- monolayer MoTe<sub>2</sub>/Pd(110) interface: ML-r²SCAN+rVV10 unrelaxed work of separation 1.70 J/m²
- monolayer Bi2Se3 on Ca2N: ML-r²SCAN+rVV10 unrelaxed work of separation 2.79 J/m²
- monolayer HfS<sub>2</sub>/Cu(100) interface: ML-r²SCAN+rVV10 unrelaxed work of separation 1.08 J/m²
- monolayer α-In<sub>2</sub>Se<sub>3</sub> (octahedral In down)/CoSi<sub>2</sub>(111) interface: ML-r²SCAN+rVV10 unrelaxed work of separation 1.21 J/m²